Machine-learning estimates, not calculations

TiO (201̄) (C2/m)/MgAg (100) (Pm3̄m) stack | ML-predicted r2SCAN+rVV10 | work of interfacial separation: 1.63 J/m²
TiSe (101̄0) (P6₃/mmc)/MgSiAs₂ (110) (I4̄2d) stack | ML-predicted r2SCAN+rVV10 (remark: this method failed a lab check: work of separation) | work of interfacial separation: 0.71 J/m²
WSi₂ (101) (I4/mmm)/PrCd (100) (Pm3̄m) stack | ML-predicted r2SCAN+rVV10 | work of interfacial separation: 3.06 J/m²
PtCoO₂ (0001) (R3̄m)/Nb₂Se₃ (101̄) (P2₁/m) stack | ML-predicted r2SCAN+rVV10 | work of interfacial separation: 2.78 J/m²
Pnnm Pd2B(010) on Pm-3m MgAu(110) | ML-predicted r2SCAN+rVV10 | work of interfacial separation: 2.58 J/m²
I4/mmm TiAl3(001) on P63/mmc Hf(0001) | ML-predicted r2SCAN+rVV10 | work of interfacial separation: 4.18 J/m²
P6/mmm CoSn(20-21) on Pnma TiSi(210) | ML-predicted r2SCAN+rVV10 | work of interfacial separation: 2.57 J/m²
SrPd₂ (110) (Fd3̄m)/CsPbBr₃ (010) (Pnma) stack | ML-predicted r2SCAN+rVV10 (remark: this method failed a lab check: work of separation) | work of interfacial separation: 1.15 J/m²
SnO₂ (100) (P4₂/mnm)/OsAl₂ (001) (I4/mmm) stack | ML-predicted r2SCAN+rVV10 | work of interfacial separation: 3.05 J/m²
W (111) (Pm3̄n)/PbF₂ (111) (Fm3̄m) stack | ML-predicted r2SCAN+rVV10 (remark: this method failed a lab check: work of separation) | work of interfacial separation: 1.74 J/m²
NaErS₂ (0001) (R3̄m)/Ta₃N₅ (001) (Cmcm) stack | ML-predicted r2SCAN+rVV10 | work of interfacial separation: 1.06 J/m²
BiSe₂ (100) (C2/m)/BaSnO₃ (100) (Pm3̄m) stack | ML-predicted r2SCAN+rVV10 | work of interfacial separation: 1.07 J/m²
P6/mmm BaAg5(11-21) on Fm-3m RbI(110) | ML-predicted r2SCAN+rVV10 (remark: this method failed a lab check: work of separation) | work of interfacial separation: 0.39 J/m²
Ni (111)–SrMoO₄ (112) interface | ML-predicted r2SCAN+rVV10 (remark: this method failed a lab check: a work of adhesion's change between two substrates) | work of separation (WoS): 0.88 J/m²
I-43d Y2C3(100) on Pm-3m NiAl(110) | ML-predicted r2SCAN+rVV10 | work of interfacial separation: 1.98 J/m²
Nb₅Se₄ (110) (I4/m)/Fe (100) (Im3̄m) stack | ML-predicted r2SCAN+rVV10 | work of interfacial separation: 2.17 J/m²